Calculated results with some random noise added

With approximate DFT-HSE06, we obtain for nitrogen on a lattice site adjacent to tin on a lattice site in cubic diamond (C) an Eb (N_C[0] + Sn_C[0] ⇌ (N_C-Sn_C)[0], positive if bound) of 1.92 eV.
Calculations on aluminum replacing silicon adjacent to a nitrogen vacancy defect in sinoite (Si₂N₂O) with approximate DFT-HSE06 (remark: Al_Si–v_N(+2) can rearrange into a lower defect; Al_Si–v_N can rearrange into a lower defect; v_N(+3) can rearrange into a lower defect; v_N can rearrange into a lower defect) yield an Eb (p-type limit, EF = Ev, positive if bound) of 1.79 eV.